Estimates, from a fitted model

Each compound, then its ML-estimated shear modulus G [GPa]
CdPd₂: 42.8
PtC (platinum carbide): 85
Na2Ni3O(MoO4)3: 38.0
Sb₂TiV₂Zn: 63
GeInNi₂: 38.9
CsZnF₃ (cesium zinc trifluoride): 23.0
Ge0.8Cl0.2: 19.7
Al₂O₁₂Si₃Zn₃: 88
Bi₂CoFeO₆: 38.1
Ge₃Sn₄: 29.5
Mo₀.₅₅Re₀.₄₅: 127
F (fluorine): 3.52
Zn0.03Au0.97: 27.1
Br₇CsCuEu₂: 8.8
FeMoP: 142
Ca0.9Y0.15F2.1: 40.8